Machine-learning estimates, not calculations

Calculations on antifluorite K$_{2}$S(110)/zinc-blende AlSb(110) with ML-estimated r²SCAN+rVV10 yield a W$_{sep}$ of 0.56 J/m2.
With ML-estimated r²SCAN+rVV10, we obtain for Fm-3m RbI(110) on Ibam Ba2ZnSb2(010) a W$_{sep}$ of 0.38 J/m2.